Estimates, from a fitted model

compound | ML-estimated band gap [electronvolts]
Ba0.85Cu0.15BiClO2: 2.22
aluminum monotelluride: 2.08
FeRhO3: 1.35
Y2Se2.2S0.8: 2.32
Os0.6Ru0.4S2: 1.61
Eu2SmInTe5 (Cmc21): 1.08
BaDyAgTe3: 1.42
GdCd3P3: 0.95
InHCl2: 4.46
Yb1.94C0.06S3: 2.23
Ca0.02Sr0.98HfO3: 6.13
BiI0.07Br0.93O: 2.38
CsPr2Ag3Se5: 1.71
HoMnS0.06O2.94: 1.56
Co3In2(AsO4)4: 2.76
Ta3Cl8: 1.24
PPdS3: 2.02
AgHg2GaTe4: 0.33
Eu1.95Ba1.05P2S8: 2.55
NiH2SeO4 (Pnma): 4.06
LiIn5S8: 2.16
CsH3(SO3)2: 6.60
Cs1.96Ni0.04Nb4S4O19: 3.28
MgCr2H2O8: 2.56